crystal; space group; system; theory; result
LiInW2O8; P2/c; at 300 K; ML-r2SCAN; isotopically pure lattice thermal conductivity 3.1 W m⁻¹ K⁻¹
RbMnF3; Pm-3m; at 300 K; ML-r2SCAN+U; isotopically pure lattice thermal conductivity 2.9 W m⁻¹ K⁻¹
triclinic Mn2Tl2Cr2S9; P-1; -; ML-r2SCAN; Tr(κ_L)/3 of the isotopically pure material at 300 K (BTE, r2SCAN functional) 1.4 W m⁻¹ K⁻¹
triclinic Mg2Al3TlTe3S4; P1; at 300 kelvin; ML-r2SCAN+rVV10; isotopically pure lattice thermal conductivity 0.9 W m⁻¹ K⁻¹
orthorhombic O3Ga4; Fdd2; at 300 kelvin; ML-r2SCAN+rVV10; isotopically pure lattice thermal conductivity 5 W m⁻¹ K⁻¹
cubic Li4Ga3Ge3O12I; P-43n; at 300 kelvin; ML-r2SCAN; isotopically pure lattice thermal conductivity 5 W m⁻¹ K⁻¹
orthorhombic Ba2Ga2O5; Pbca; at 300 kelvin; ML-r2SCAN; isotopically pure lattice thermal conductivity 1.7 W m⁻¹ K⁻¹
monoclinic KCuHgS2; P2_1/c; at 300 kelvin; ML-r2SCAN+rVV10; isotopically pure lattice thermal conductivity 0.6 W m⁻¹ K⁻¹
orthorhombic MgCd3Se4; Pmn2_1; temperature: 300; ML-r2SCAN; Tr(κ_L)/3 of the isotopically pure material at 300 K (BTE, r2SCAN functional) 4 W m⁻¹ K⁻¹
triclinic CaZrHf2O7; P-1; -; ML-r2SCAN; Tr(κ_L)/3 of the isotopically pure material at 300 K (BTE, r2SCAN functional) 2.9 W m⁻¹ K⁻¹
Na2SnP2PdO10; P-1; at 300 K; ML-r2SCAN; isotopically pure lattice thermal conductivity 1.8 W m⁻¹ K⁻¹
monoclinic Cd2Se3O; P2/m; temperature: 300; ML-r2SCAN+rVV10; Tr(κ_L)/3 of the isotopically pure material at 300 K (BTE, r2SCAN functional) 1.4 W m⁻¹ K⁻¹
trigonal tin monoselenide; P3m1; at 300 kelvin; ML-r2SCAN+rVV10; isotopically pure lattice thermal conductivity 2.1 W m⁻¹ K⁻¹
monoclinic Sr3Ge2As4; C2/c; -; ML-r2SCAN+rVV10; Tr(κ_L)/3 of the isotopically pure material at 300 K (BTE, r2SCAN functional) 2.9 W m⁻¹ K⁻¹
LaC2BrO6; C2/c; at 300 K; ML-r2SCAN; isotopically pure lattice thermal conductivity 1.8 W m⁻¹ K⁻¹
monoclinic AuBS2; Cc; -; ML-r2SCAN; Tr(κ_L)/3 of the isotopically pure material at 300 K (BTE, r2SCAN functional) 3.1 W m⁻¹ K⁻¹